According to ML-r2SCAN, Yb5Au3 in I4/mcm has a resistivity × MFP, worst axis of 34.3 ×10⁻¹⁶ Ω m². At the ML-r2SCAN level, TaCrCo2 in P4/mmm shows a resistivity × MFP, worst axis of 18.5 ×10⁻¹⁶ Ω m². At the ML-r2SCAN+rVV10 level, AgCuGe2Se4 in Fmm2 shows a resistivity × MFP, worst axis of 260 ×10⁻¹⁶ Ω m². At the ML-r2SCAN level, V2RuGe in P21/m shows a resistivity × MFP, worst axis of 22.9 ×10⁻¹⁶ Ω m². At the ML-r2SCAN level, Pd7SbTe2 in I4/mmm shows a resistivity × MFP, worst axis of 26.2 ×10⁻¹⁶ Ω m². At the ML-r2SCAN level, Sr7Co9As2Pd15 in I4mm shows a resistivity × MFP, worst axis of 59 ×10⁻¹⁶ Ω m². At the ML-r2SCAN level, VBi8 in I4/mmm shows a resistivity × MFP, worst axis of 25.5 ×10⁻¹⁶ Ω m². At the ML-r2SCAN level, Mg4Ni2GaGe in P-6m2 shows a resistivity × MFP, worst axis of 112 ×10⁻¹⁶ Ω m².